Rough figures, taken from calculations and perturbed at random.

Using approximate r²SCAN, we find that the dopant energy at the interface relative to that in bulk Si0.75Ge0.25 for Se substituting for Ge or Si at the Si0.75Ge0.25/Si(001) heterointerface (1.69×10¹⁴ per cm²) (remark: the alloy is an ordered stand-in) is about 0.01 eV.
The approximate HSE number for the segregation energy from bulk Si of interstitial Li at the Si/Si0.75Ge0.25(001) interface (1.66×10¹⁴ per cm²) (remark: the alloy is an ordered stand-in) is about -0.1 eV.
Question: For S in place of As at the interface of In0.5Al0.5As on In0.5Ga0.5As(001) (0.72×10¹⁴ per cm²), what is the dopant energy at the interface relative to that in bulk In0.5Al0.5As in approximate r²SCAN? Answer: about -0.10 eV.
Density functional theory with approximate r²SCAN puts the segregation energy from bulk Ge for interstitial Cu at the Ge/Si(110) interface (0.8×10¹⁴ per cm²) (remark: another sort of site lies lower) at -0.3 eV.
For interstitial Cu at the Si0.75Ge0.25/Si(001) interface (0.84×10¹⁴ per cm²) (remark: the alloy is an ordered stand-in), approximate r²SCAN gives the dopant energy at the interface relative to that in bulk Si0.75Ge0.25 as about -0.12 eV.
Within the approximate r²SCAN approximation, the segregation energy from bulk Ge for P_Ge or P_Si at the Si0.5Ge0.5/Ge(001) heterointerface (0.78×10¹⁴ per cm²) (remark: the alloy is an ordered stand-in) takes the value -0.17 eV.
Based on approximate r²SCAN, the dopant energy at the interface relative to that in bulk In0.5Al0.5As for bismuth sitting on arsenic or phosphorus sites where the In0.5Al0.5As layer meets the underlying InP(001) (0.72×10¹⁴ per cm²) is estimated at -0.19 eV.
If you need the segregation energy from bulk Si for interstitial Cu at the Si0.5Ge0.5/Si(111) interface (0.65×10¹⁴ per cm²) (remark: another sort of site lies lower; the alloy is an ordered stand-in), approximate r²SCAN gives -0.03 eV.
The table lists the approximate r²SCAN segregation energy from bulk Ge for Cl as an interstitial at the interface of GaAs on Ge(110) (1.46×10¹⁴ per cm²) as -0.43 eV.
For Cu_i at the In0.25Ga0.75As/GaAs(001) heterointerface (0.78×10¹⁴ per cm²), the dopant energy at the interface relative to that in bulk In0.25Ga0.75As expected from approximate r²SCAN is 0.0 eV.
The approximate r²SCAN functional places the dopant energy at the interface relative to that in bulk In0.5Ga0.5As for B substituting for Al, Ga or In at the In0.5Al0.5As/In0.5Ga0.5As(001) interface (0.72×10¹⁴ per cm²) at about 0.03 eV.
Within the approximate HSE approximation, the dopant energy at the interface relative to that in bulk GaAs for germanium sitting on gallium or indium sites where the In0.25Ga0.75As layer meets the underlying GaAs(001) (1.56×10¹⁴ per cm²) takes the value about -0.05 eV.
For Bi in place of N at the interface of In0.25Ga0.75N on GaN(0001) (2.85×10¹⁴ per cm²), the dopant energy at the interface relative to that in bulk GaN expected from approximate HSE is -0.64 eV.
